Estimated by a model fitted to DFT

surrogate r2SCAN+rVV10 run on film of FeRh(100) on CaCl₂(110) (remark: this method failed a lab check: work of separation) finished: interfacial work of separation = 0.7 J/m²
surrogate r2SCAN+rVV10 run on film of Mo₃Ge(111) on KDyS₂(0001) (remark: this method failed a lab check: work of separation) finished: interfacial work of separation = 0.5 J/m²
surrogate r2SCAN+rVV10 run on I4/m Nb4N5(100) on I-42d CuInTe2(001) (remark: this method failed a lab check: work of separation) finished: interfacial work of separation = 1.5 J/m²
surrogate r2SCAN+rVV10 run on film of Ba₃As₂O₈(0001) on ScAl₃N₄(010) [wurtzite (11-20)] finished: interfacial work of separation = 1 J/m²
surrogate r2SCAN+rVV10 run on film of Pb(111) on NbP(001) finished: interfacial work of separation = 2.5 J/m²
surrogate r2SCAN+rVV10 run on film of Zn(101̄0) on MgPd(100) finished: interfacial work of separation = 2.8 J/m²
surrogate r2SCAN+rVV10 run on film of ScNi₂(100) on RuAl(100) finished: interfacial work of separation = 4.9 J/m²
surrogate r2SCAN+rVV10 run on film of LaZn₅(0001) on VH₂(111) finished: interfacial work of separation = 2 J/m²
surrogate r2SCAN+rVV10 run on P-3m1 Ni2In3(10-10) on I4/m Ga2Te5(100) (remark: this method failed a lab check: work of separation) finished: interfacial work of separation = 1.1 J/m²
surrogate r2SCAN+rVV10 run on film of ScGe(111) on HfB₁₂(100) finished: interfacial work of separation = 2.8 J/m²
surrogate r2SCAN+rVV10 run on P42/mnm MoO2(100) on Fm-3m Rb2S(111) (remark: this method failed a lab check: work of separation) finished: interfacial work of separation = 0.5 J/m²
surrogate r2SCAN+rVV10 run on film of ZrRh₃(111) on LaSn₃(100) finished: interfacial work of separation = 3.3 J/m²
surrogate r2SCAN+rVV10 run on P-3m1 SrMg2Sb2(0001) on P63/mmc WS2(0001) finished: interfacial work of separation = 0.4 J/m²
surrogate r2SCAN+rVV10 run on film of SrNbO₃(010) on Ge₃N₄(101̄0) (remark: this method failed a lab check: work of separation) finished: interfacial work of separation = 2.7 J/m²
surrogate r2SCAN+rVV10 run on film of Ca₃PN(100) on Sr₄P₂O(001) finished: interfacial work of separation = 1 J/m²
surrogate r2SCAN+rVV10 run on film of CuSe₂(101) on Ba₂NF(101̄4) (remark: this method failed a lab check: work of separation) finished: interfacial work of separation = 1.1 J/m²